Neural-network predictions for materials that may not exist (not first-principles results):

| formula | theory | remark | ρ [g cm⁻³] |
|---|---|---|---|
| amorphous Si69Mo31 oxynitride with 52% N | ML-r²SCAN+rVV10 | a learned potential made the glass | 3.77 |
| amorphous In–Ge–Al–O (15.4 at.% In, 12.4 at.% Ge, 9.8 at.% Al and 62.5 at.% O) | ML-r²SCAN+rVV10 | a learned potential made the glass | 5.21 |
| amorphous ScSiTeSe (atomic ratio Sc:Si:Te:Se = 28:29:23:20) | ML-r²SCAN+rVV10 | a learned potential made the glass | 4.04 |
| amorphous TiSiTe (atomic ratio Ti:Si:Te = 32:27:41) | ML-r²SCAN+rVV10 | a learned potential made the glass | 4.75 |
| amorphous GaS (atomic ratio Ga:S = 21:79) | ML-r²SCAN+rVV10 | a learned potential made the glass | 2.60 |
| amorphous Mg–Ga–Sn–O (25 at.% Mg, 13.2 at.% Ga, 5.7 at.% Sn and 56.1 at.% O) | ML-r²SCAN+rVV10 | a learned potential made the glass | 4.42 |
| amorphous Si–Ta–O–N (20.1 at.% Si, 13.4 at.% Ta, 52.6 at.% O and 14 at.% N) | ML-r²SCAN+rVV10 | a learned potential made the glass | 4.90 |
| amorphous Si–Zr–O–N (35.7 at.% Si, 2.3 at.% Zr, 34.1 at.% O and 27.9 at.% N) | ML-r²SCAN+rVV10 | a learned potential made the glass | 2.86 |
| amorphous As33Si24Se43 | ML-r²SCAN+rVV10 | a learned potential made the glass | 3.72 |
| amorphous Zn74Ti26 oxide | ML-r²SCAN+rVV10 | a learned potential made the glass | 5.12 |
| amorphous Te30Sb29Ti24Pb17 oxide | ML-r²SCAN+rVV10 | a learned potential made the glass | 5.71 |
| amorphous TaSbSeS (atomic ratio Ta:Sb:Se:S = 12:5:51:32) | ML-r²SCAN+rVV10 | a learned potential made the glass | 4.31 |
| amorphous Zr–Si–Sr–Hf–O–N (16.9 at.% Zr, 11.9 at.% Si, 5.4 at.% Sr, 4.2 at.% Hf, 41.9 at.% O and 19.7 at.% N) | ML-r²SCAN+rVV10 | a learned potential made the glass | 5.05 |
| amorphous In–Zn–Al–O (24 at.% In, 10.5 at.% Zn, 7.6 at.% Al and 57.9 at.% O) | ML-r²SCAN+rVV10 | a learned potential made the glass | 6.01 |
| amorphous Zn–Bi–Ga–Y–O (34.2 at.% Zn, 4.2 at.% Bi, 4.2 at.% Ga, 4.2 at.% Y and 53.2 at.% O) | ML-r²SCAN+rVV10 | a learned potential made the glass | 5.92 |
| amorphous Ni82Mg9Sr9 oxynitride with 6% N | ML-r²SCAN+rVV10 | a learned potential made the glass | 5.32 |